Approximate values from a learned model for materials that may not exist:

Calculations on a-TbO₀.₉₁N₀.₃₉/GaN with ML-r2SCAN with hybrid band edges (remark: a learned potential made the glass; this method failed a lab check; 4f levels left out) yield a conduction band offset (Tb₁O₀.₉₁N₀.₃₉ relative to GaN) of 0.71 eV.
With ML-r2SCAN with hybrid band edges, we obtain for a-Ge₀.₉Sc₀.₁O₁.₉₅/GaP (remark: a learned potential made the glass; this method failed a lab check) a conduction band offset (Ge₀.₉Sc₀.₁O₁.₉₅ relative to GaP) of 0.51 eV.
Calculations on amorphous In0.7Zn0.3O1.35 on monolayer WS2 with ML-r2SCAN with hybrid band edges (remark: a learned potential made the glass; this method failed a lab check) yield a conduction band offset (In₀.₇Zn₀.₃O₁.₃₅ relative to WS₂) of -1.07 eV.
With ML-r2SCAN with hybrid band edges, we obtain for a-Ti₀.₆Hf₀.₄O₂/Ga₂AsP (remark: a learned potential made the glass; this method failed a lab check) a conduction band offset (Ti₀.₆Hf₀.₄O₂ relative to Ga₂AsP) of 0.53 eV.